a (112)-oriented AgAl2Ti surface (space group P42/mmc) was studied in ML-RPBE, where its RPBE-calculated hydrogen adsorption energy ΔE_H* equals -0.5 eV.
Within ML-RPBE, a (001)-oriented Pd5Y2Ge2 surface (space group P4/mmm) is found to have a RPBE-calculated hydrogen adsorption energy ΔE_H* of -0.3 eV.
Within an ML model of the study of adsorption in HSE06+D4 (starting from r2SCAN+rVV10's structures), a (010)-oriented SnCrAgS4 surface (space group Imma) is found to have an energy of adsorption of CO from the D4-corrected HSE06 hybrid functional of -0.7 eV.
a (010)-oriented OsZnO4 surface (space group Cmmm) was studied in ML-RPBE, where its RPBE-calculated hydrogen adsorption energy ΔE_H* equals -0.7 eV.